Machine-learning estimates, not calculations

surrogate HSE06 run on monoclinic HfO2 in P2_1/c, O_i–Li_Hf center (remark: shallow levels aren't counted) finished: charge-state transition level (5−/3−) referenced to the VBM = 3.23 eV
estimated HSE06 run on hexagonal La2O3 in P-3m1, C on La's site next to Mn on La's site (remark: shallow levels aren't counted) finished: charge-state transition level (3+/4+) referenced to the VBM = 0.27 eV
surrogate HSE06 run on alpha-quartz GeO2, Zn_Ge–Li_Ge center (remark: shallow levels aren't counted) finished: charge-state transition level (0/+) referenced to the VBM = 1.45 eV
ML-HSE06 run on beta-Ga2O3 in C2/m, P_Ga–F_O center (remark: shallow levels aren't counted) finished: charge-state transition level (+/3+) referenced to the VBM = 2.97 eV
estimated HSE06 run on α-quartz SiO2 in P3_221, O_i–Re_Si center (remark: shallow levels aren't counted) finished: charge-state transition level (0/+) referenced to the VBM = 3.34 eV
ML-estimated HSE06 run on HfSiO4 in I41/amd, C on O's site next to Si on Hf's site (remark: shallow levels aren't counted) finished: charge-state transition level (4−/3−) referenced to the VBM = 6.43 eV
ML-predicted HSE06 run on HfZrO4 in Pc, B on Hf's site next to Sc on Zr's site, an ordered alloy (remark: shallow levels aren't counted) finished: charge-state transition level (4−/3−) referenced to the VBM = 5.39 eV
estimated HSE06 run on alpha-Al2O3 in R-3c, Mg on Al's site next to S on O's site (remark: shallow levels aren't counted) finished: charge-state transition level (3+/5+) referenced to the VBM = 0.44 eV
surrogate HSE06 run on rock-salt MgO, Ti_Mg–C_O center (remark: shallow levels aren't counted) finished: charge-state transition level (−/0) referenced to the VBM = 4.73 eV
ML-estimated HSE06 run on c-Si, Fe_Si–Ag_Si center (remark: shallow levels aren't counted) finished: charge-state transition level (0/+) referenced to the VBM = 0.35 eV
ML-HSE06 run on zinc-blende GaSb in F-43m, Ga on Sb's site next to interstitial Li (remark: shallow levels aren't counted) finished: charge-state transition level (−/0) referenced to the VBM = 0.02 eV
estimated HSE06 run on wurtzite AlN, W_Al–S_N center (remark: shallow levels aren't counted) finished: charge-state transition level (2−/−) referenced to the VBM = 5.41 eV